ML estimates for real and hypothetical materials (not calculations)

At the ML-r2SCAN level, GdCuO3 (R-3c) shows a constant-volume specific heat capacity at 298 K of 0.368 J/g·K.
According to ML-r2SCAN, Fe12Ge2WAu (P4/mmm, No. 123) has a constant-volume specific heat capacity at 298 K of 0.307 J/g·K.
At the ML-r2SCAN level, PoPb3BrNO4 (P4/m) shows a constant-volume specific heat capacity at 298 K of 0.215 J/g·K.
According to ML-r2SCAN, AgYbF4 (I41/a) has a constant-volume specific heat capacity at 298 K of 0.378 J/g·K.
According to ML-r2SCAN, InAlCO (P63mc) has a constant-volume specific heat capacity at 298 K of 0.432 J/g·K.
At the ML-r²SCAN+rVV10 level, Pb7SeBr12 (R-3) shows a constant-volume specific heat capacity at 298 K of 0.197 J/g·K.
According to ML-r²SCAN+rVV10, K4RbLi3As8Pb8 (Pmc21, No. 26) has a constant-volume specific heat capacity at 298 K of 0.226 J/g·K.
According to ML-r2SCAN, BaLa2In2O7 (P42/mnm) has a constant-volume specific heat capacity at 298 K of 0.336 J/g·K.
According to ML-r²SCAN+U, PtGa2O4 (Fd-3m, No. 227) has a constant-volume specific heat capacity at 298 K of 0.331 J/g·K.
At the ML-r²SCAN+rVV10 level, Rb4Ce3Np4ScTl4S16 (R-3m) shows a constant-volume specific heat capacity at 298 K of 0.248 J/g·K.
According to ML-r²SCAN+U, Zn2TaMoO6 (P21/c, No. 14) has a constant-volume specific heat capacity at 298 K of 0.388 J/g·K.
According to ML-r2SCAN, Ta3Si (I-4) has a constant-volume specific heat capacity at 298 K of 0.160 J/g·K.
According to ML-r2SCAN, Ba3EuCl3F6 (P63/m) has a constant-volume specific heat capacity at 298 K of 0.381 J/g·K.
At the ML-r²SCAN+rVV10 level, GaTi3N4 (R-3m, No. 166) shows a constant-volume specific heat capacity at 298 K of 0.567 J/g·K.
According to ML-r²SCAN+rVV10, NaTmTe2 (P-421c, No. 114) has a constant-volume specific heat capacity at 298 K of 0.216 J/g·K.
According to ML-r²SCAN+rVV10, Ca3MgS4 (P4/mmm, No. 123) has a constant-volume specific heat capacity at 298 K of 0.672 J/g·K.
At the ML-r²SCAN+rVV10 level, Mg2SrBr6 (P-62m) shows a constant-volume specific heat capacity at 298 K of 0.353 J/g·K.
At the ML-r2SCAN level, CaIn3Ge4 (Im-3m, No. 229) shows a constant-volume specific heat capacity at 298 K of 0.289 J/g·K.
At the ML-r²SCAN+U level, Sr2PAlO6 (P4/mmm) shows a constant-volume specific heat capacity at 298 K of 0.549 J/g·K.
At the ML-r²SCAN+rVV10 level, InSiO (R-3m, No. 166) shows a constant-volume specific heat capacity at 298 K of 0.389 J/g·K.
At the ML-r2SCAN level, Li2SiTeO6 (R3) shows a constant-volume specific heat capacity at 298 K of 0.628 J/g·K.
According to ML-r2SCAN, SrNiIn2 (Cmcm, No. 63) has a constant-volume specific heat capacity at 298 K of 0.258 J/g·K.
According to ML-r2SCAN, GaIn3O6 (P-1) has a constant-volume specific heat capacity at 298 K of 0.378 J/g·K.
At the ML-r2SCAN level, Cu3WSO9 (Pa-3, No. 205) shows a constant-volume specific heat capacity at 298 K of 0.455 J/g·K.
At the ML-r2SCAN level, C11H17NO3 (P1, No. 1) shows a constant-volume specific heat capacity at 298 K of 1.28 J/g·K.
At the ML-r2SCAN level, Nd2Sc3In3S12 (P21/m, No. 11) shows a constant-volume specific heat capacity at 298 K of 0.397 J/g·K.
At the ML-r²SCAN+rVV10 level, MgSn2Br6 (C2/m, No. 12) shows a constant-volume specific heat capacity at 298 K of 0.294 J/g·K.
According to ML-r2SCAN, La3CuSiSe7 (P63, No. 173) has a constant-volume specific heat capacity at 298 K of 0.266 J/g·K.
At the ML-r²SCAN+rVV10 level, HgGa2Te2 (P-3m1) shows a constant-volume specific heat capacity at 298 K of 0.204 J/g·K.
According to ML-r2SCAN, Mn (Im-3m, No. 229) has a constant-volume specific heat capacity at 298 K of 0.423 J/g·K.
According to ML-r²SCAN+rVV10, Sr18Ga6Te3As26 (Ima2, No. 46) has a constant-volume specific heat capacity at 298 K of 0.291 J/g·K.